A fitted model's guesses (not first-principles results):

With ML-r2SCAN+rVV10, we obtain for a RuO<sub>2</sub>(110)/Cu<sub>2</sub>O(111) stack (remark: this method failed a lab check) a work of separation per unit area of 1.64 J/m².